# Values estimated by a neural network

ML-r2SCAN predicts that amorphous Sc43Ti31La26 oxide (remark: a learned potential made the glass) has a dielectric constant κ (static) of 23.6.
ML-r2SCAN gives amorphous Si$_{0.42}$Se$_{0.28}$Te$_{0.24}$Sb$_{0.06}$ (remark: a learned potential made the glass) a dielectric constant κ (static) of 10.1.
ML-r2SCAN gives amorphous SnSiO$_{x}$ (Sn:Si = 58:42) (remark: a learned potential made the glass) a dielectric constant κ (static) of 9.2.
ML-r2SCAN gives amorphous BCNH (atomic ratio B:C:N:H = 75:7:4:14, ρ = 2.350 g/cm³) (remark: a learned potential made the glass) a dielectric constant κ (static) of 14.1.
ML-r2SCAN predicts that amorphous Se$_{0.55}$Ti$_{0.35}$Te$_{0.1}$ (remark: a learned potential made the glass) has a dielectric constant κ (static) of 24.5.
ML-r2SCAN predicts that amorphous hafnium yttrium oxynitride (Hf$_{0.8}$Y$_{0.2}$O$_{0.568}$N$_{0.888}$) (remark: a learned potential made the glass) has a dielectric constant κ (static) of 24.5.
ML-r2SCAN gives amorphous Zn$_{0.38}$In$_{0.33}$Si$_{0.25}$Sn$_{0.04}$O$_{x}$ (remark: a learned potential made the glass) a dielectric constant κ (static) of 11.6.
ML-r2SCAN gives amorphous Al$_{0.45}$Hf$_{0.38}$Zr$_{0.13}$La$_{0.04}$O$_{x}$ (remark: a learned potential made the glass) a dielectric constant κ (static) of 15.5.
ML-r2SCAN predicts that amorphous Hf$_{0.46}$Si$_{0.39}$Ta$_{0.08}$Zr$_{0.07}$O$_{x}$ (remark: a learned potential made the glass) has a dielectric constant κ (static) of 11.1.
ML-r2SCAN gives amorphous Hf$_{0.52}$Nb$_{0.35}$Zr$_{0.13}$O$_{x}$ (remark: a learned potential made the glass) a dielectric constant κ (static) of 20.8.
ML-r2SCAN predicts that amorphous H$_{0.55}$Ti$_{0.33}$O$_{0.12}$ (ρ = 1.844 g/cm³) (remark: a learned potential made the glass) has a dielectric constant κ (static) of 15.6.
ML-r2SCAN predicts that amorphous Ta57B43 oxide (remark: a learned potential made the glass) has a dielectric constant κ (static) of 11.8.
ML-r2SCAN predicts that amorphous SiNH (atomic ratio Si:N:H = 41:20:39, ρ = 2.289 g/cm³) (remark: a learned potential made the glass) has a dielectric constant κ (static) of 8.9.
ML-r2SCAN gives amorphous In$_{0.51}$Sr$_{0.33}$W$_{0.11}$Sn$_{0.05}$O$_{x}$ (remark: a learned potential made the glass) a dielectric constant κ (static) of 15.2.
ML-r2SCAN predicts that amorphous silicon potassium oxynitride (Si$_{0.97}$K$_{0.03}$O$_{1.35}$N$_{0.403}$) (remark: a learned potential made the glass) has a dielectric constant κ (static) of 4.93.
ML-r2SCAN predicts that amorphous zirconium barium oxynitride (Zr$_{0.84}$Ba$_{0.16}$O$_{0.566}$N$_{0.849}$) (remark: a learned potential made the glass) has a dielectric constant κ (static) of 25.9.
ML-r2SCAN gives amorphous W$_{0.59}$S$_{0.41}$ (remark: a learned potential made the glass) a dielectric constant κ (static) of 17.1.
ML-r2SCAN predicts that amorphous Zr89C7Hf4 oxynitride with 56% N (remark: a learned potential made the glass) has a dielectric constant κ (static) of 29.5.
ML-r2SCAN gives amorphous Ta$_{0.42}$N$_{0.42}$Zr$_{0.16}$ (ρ = 2.855 g/cm³) (remark: a learned potential made the glass) a dielectric constant κ (static) of 17.9.
ML-r2SCAN predicts that amorphous In$_{0.67}$Ga$_{0.22}$Ge$_{0.11}$O$_{x}$ (remark: a learned potential made the glass) has a dielectric constant κ (static) of 14.5.
ML-r2SCAN predicts that amorphous Sc$_{0.68}$K$_{0.17}$P$_{0.15}$O$_{x}$ (remark: a learned potential made the glass) has a dielectric constant κ (static) of 13.5.
ML-r2SCAN gives amorphous S48B35Al17 oxide (remark: a learned potential made the glass) a dielectric constant κ (static) of 4.51.
ML-r2SCAN gives amorphous Si$_{0.73}$Ta$_{0.15}$Sn$_{0.12}$O$_{x}$ (remark: a learned potential made the glass) a dielectric constant κ (static) of 5.71.
ML-r2SCAN predicts that amorphous S$_{0.4}$Si$_{0.36}$Ta$_{0.24}$ (remark: a learned potential made the glass) has a dielectric constant κ (static) of 12.9.
ML-r2SCAN gives amorphous W$_{0.52}$Al$_{0.48}$O$_{x}$ (remark: a learned potential made the glass) a dielectric constant κ (static) of 7.9.
ML-r2SCAN gives amorphous hafnium lutetium aluminum oxynitride (Hf$_{0.86}$Lu$_{0.1}$Al$_{0.04}$O$_{0.772}$N$_{0.772}$) (remark: a learned potential made the glass) a dielectric constant κ (static) of 23.8.
ML-r2SCAN gives amorphous Si$_{0.84}$Al$_{0.09}$La$_{0.07}$O$_{x}$ (remark: a learned potential made the glass) a dielectric constant κ (static) of 5.08.
ML-r2SCAN gives amorphous Ti82Al11Ge7 oxide (remark: a learned potential made the glass) a dielectric constant κ (static) of 25.2.
ML-r2SCAN gives amorphous indium gallium tin oxide (Ga/(In+Ga+Sn) = 0.35, Sn/(In+Ga+Sn) = 0.1) (remark: a learned potential made the glass) a dielectric constant κ (static) of 14.6.
ML-r2SCAN gives amorphous Pb$_{0.55}$Zr$_{0.45}$O$_{x}$ (remark: a learned potential made the glass) a dielectric constant κ (static) of 22.2.
ML-r2SCAN gives amorphous Ti$_{0.63}$Zn$_{0.37}$O$_{x}$ (remark: a learned potential made the glass) a dielectric constant κ (static) of 25.6.
ML-r2SCAN gives amorphous Hf$_{0.49}$Al$_{0.31}$Si$_{0.2}$O$_{x}$ (remark: a learned potential made the glass) a dielectric constant κ (static) of 12.1.